Within ML-r2SCAN meta-GGA, ZnNi6Ge (Pbam, orthorhombic) is found to have a room-temperature resistivity of 17 micro-ohm cm.
Within ML-DFT (PBEsol), SnAuFe (F-43m, cubic) is found to have a room-temperature resistivity of 29 micro-ohm cm.
Ru3Nb2Y (P4/mmm, tetragonal) was studied in ML-DFT (PBEsol), where its room-temperature resistivity equals 50 micro-ohm cm.
BiBa3S (Cmmm, orthorhombic) was studied in ML-r2SCAN meta-GGA, where its room-temperature resistivity equals 123 micro-ohm cm.
rock salt plutonium monosulfide was studied in ML-r2SCAN meta-GGA, where its room-temperature resistivity equals 33 micro-ohm cm.
YPtGe (Pmmn) was studied in ML-r2SCAN meta-GGA, where its room-temperature resistivity equals 38 micro-ohm cm.
ZrNiSi (Pnma) was studied in ML-DFT (PBEsol), where its room-temperature resistivity equals 52 micro-ohm cm.
Mn6Ge3B3Os (P4mm) was studied in ML-DFT (PBEsol), where its room-temperature resistivity equals 69 micro-ohm cm.
Within ML-r2SCAN meta-GGA, AcGe2 (Cmcm, orthorhombic) is found to have a room-temperature resistivity of 49 micro-ohm cm.
Within ML-r2SCAN meta-GGA, MnNi2AuN (P4/mmm) is found to have a room-temperature resistivity of 30 micro-ohm cm.
Within ML-r2SCAN meta-GGA, Ni2CdPb (Fm-3m) is found to have a room-temperature resistivity of 14 micro-ohm cm.
Within ML-r2SCAN meta-GGA, TmFeGe (Pnma) is found to have a room-temperature resistivity of 106 micro-ohm cm.